Q: What does ML-r2SCAN give for amorphous SiO2/HfO2 with an oxide layer of P, at 3.6×10¹⁴ cations/cm² (remark: a learned potential made the glass; this method failed a lab check; the HfO2 is largely crystalline)?
A: The ΔVt is -0.478 V.

Q: What does ML-r2SCAN give for the a-SiO₂/a-HfO₂ heterostructure with a ternary oxide interlayer of 75 cation% La and 25 cation% Li (remark: a learned potential made the glass; this method failed a lab check; the HfO2 is largely crystalline)?
A: The ΔVt is -0.745 V.

Q: What does ML-r2SCAN give for amorphous SiO2/HfO2 with an oxide layer of 50% Dy and 50% Zr (remark: a learned potential made the glass; this method failed a lab check; the HfO2 is largely crystalline)?
A: The ΔVt is -0.233 V.

Q: What does ML-r2SCAN give for the a-SiO₂/a-HfO₂ heterostructure with a ternary oxide interlayer of 75 cation% Tm and 25 cation% Ge (remark: a learned potential made the glass; this method failed a lab check; the HfO2 is largely crystalline)?
A: The ΔVt is -0.220 V.